{"compound": "S₁₃H₁₆O₃Si", "space_group": "Cc, No. 9", "method": "ML-r²SCAN", "r2SCAN band gap without spin-orbit coupling [eV]": 3.2}
{"compound": "K₅Li₁₅Ag₄As₈", "space_group": "Cm, No. 8", "method": "ML-r²SCAN", "r2SCAN band gap without spin-orbit coupling [eV]": 0.9}
{"compound": "Tl2Rb3Br5", "space_group": "C2/m", "method": "ML-r²SCAN", "r2SCAN band gap without spin-orbit coupling [eV]": 3.8}
{"compound": "Mg18Br15Cl14F7", "space_group": "I-4", "method": "ML-r²SCAN", "r2SCAN band gap without spin-orbit coupling [eV]": 5.3}
{"compound": "KIrS₂", "space_group": "R-3m, No. 166", "method": "ML-r²SCAN", "r2SCAN band gap without spin-orbit coupling [eV]": 1.5}
{"compound": "K₂In₃Cl₅", "space_group": "C2/m, No. 12", "method": "ML-r²SCAN", "r2SCAN band gap without spin-orbit coupling [eV]": 2.3}
{"compound": "RbCrO₃F", "space_group": "Cc, No. 9", "method": "ML-r²SCAN", "r2SCAN band gap without spin-orbit coupling [eV]": 3.1}
{"compound": "Fr2TaNbSi6O18", "space_group": "P-1", "method": "ML-r²SCAN", "r2SCAN band gap without spin-orbit coupling [eV]": 4.3}